Output of a DFT surrogate for known or invented materials

Calculations on RbAc3GeTe3 (P21/m) with ML-r2SCAN+rVV10 yield a bulk modulus B_0 of 36.3 GPa. Calculations on the In0.5625Ga0.4375As0.875P0.125/In0.3125Ga0.6875As interface, pseudomorphic on InAs0.75P0.25(001) with ML-HSE06 with spin–orbit coupling (remark: this method failed a lab check) yield a conduction band offset (second layer relative to the first layer) of -0.03 eV. Calculations on O19 Se10 (Pmc21, orthorhombic) with ML-HSE06 yield an estimated band gap of 4.15 eV. Calculations on the scandium nickel germanide ScNiGe3 (Cmmm, orthorhombic) with ML-r2SCAN+rVV10 yield a shear modulus of 67 GPa. With an ML model of a learned potential, we obtain for a-Ge–Si–Se (36 at.% Ge, 2 at.% Si and 62 at.% Se) a mass density ρ_m of 4.22 g cm⁻³. Calculations on the (012) surface of CaMg4Pd (Pmma) with ML-r²SCAN yield a work function Φ of 3.29 eV. Calculations on amorphous Zr64Fe19Ba17 oxide with ML-r2SCAN+rVV10 (remark: a learned potential made the glass) yield a material density of 5.36 g cm⁻³. With ML-r2SCAN+rVV10, we obtain for a molybdenum(110) coating on bismuth oxychloride (001) (matlockite type) (remark: this method failed a lab check) a work of separation of 0.78 J/m².